Approximate values from a learned model for known or invented materials:

## Mg₂NbRh₅B₂ (magnesium niobium rhodium boride) (P3̄1m, no. 162)
ML-r2SCAN meta-GGA results
K0: 200 GPa

## KGe₃P₃ (Amm2, no. 38)
ML-r2SCAN+rVV10 results
K0: 29 GPa

## La₂B₂Cl (C2/c, no. 15)
ML-r2SCAN+rVV10 results
K0: 63 GPa

## ErSi₂ (erbium disilicide) (P6₂22, no. 180)
ML-r2SCAN+rVV10 results
K0: 95 GPa

## GaPdPt (Cmcm)
ML-r2SCAN+D4 results
K0: 192 GPa

## Sr₂AlSe (strontium aluminum selenide) (Cmcm, no. 63)
ML-DFT (PBEsol) results
K0: 35 GPa

## Nd₃PMo₂ (Immm, no. 71)
ML-r2SCAN meta-GGA results
K0: 79 GPa

## Sc₂Si (scandium silicide) (I4/mmm, no. 139)
ML-r2SCAN meta-GGA results
K0: 81 GPa